Machine-learning estimates, not calculations

A N_i interstitial beside substitutional Cl on the C sublattice in 4H-SiC was studied in ML-estimated HSE06, where its complex binding energy for total charge 0 equals 1.77 eV. Within estimated HSE06, a single As atom replacing O immediately neighbouring one La atom in place of a host Hf atom in polar orthorhombic HfO2 is found to have a binding energy (attraction positive) for As_O(+3) + La_Hf(-1) → As_O–La_Hf(+2) of 1.03 eV. A complex of strontium in place of one zirconium atom and a nickel interstitial in monoclinic ZrO2 was studied in ML-predicted HSE06, where its equilibrium binding energy at the host's own trapped hole's level equals -0.45 eV.